Estimated by a model fitted to DFT

When an As substitutional on O paired with an O-on-In antisite in GaInO<sub>4</sub>Zn (P2/m) (chemically ordered alloy) is calculated with estimated HSE06 hybrid DFT, the binding energy (positive if they attract) (As_O(+3) + O_In(+1) → As_O–O_In(+4)) is 3.17 eV.
We ran ML-estimated HSE06 hybrid DFT on a Be substitutional on Si paired with a Cl interstitial defect in zincblende CSi and found that its binding energy (positive if they attract) (Fermi level at mid-gap) is 2.57 eV.
When a Ga substitutional on Zr paired with a Ni substitutional on Zr in monoclinic O<sub>2</sub>Zr (P2<sub>1</sub>/c) is calculated with estimated HSE06 hybrid DFT, the binding energy (positive if they attract) (Ga_Zr(-1) + Ni_Zr(-2) → Ga_Zr–Ni_Zr(-3)) is -0.04 eV.
When a Te substitutional on O paired with a Si-site vacancy in sinoite (N<sub>2</sub>OSi<sub>2</sub>) is calculated with ML-estimated HSE06 hybrid DFT, the binding energy (positive if they attract) (Te_O(0) + v_Si(0) → Te_O–v_Si(0)) is 6.45 eV.